ML-HSE06 with spin–orbit coupling gives the interface of In0.0625Al0.9375As0.8125P0.1875 with GaAs0.875P0.125 on a (001) GaAs substrate (remark: this method failed a lab check) an electron barrier from the first layer into the second of 0.01 eV.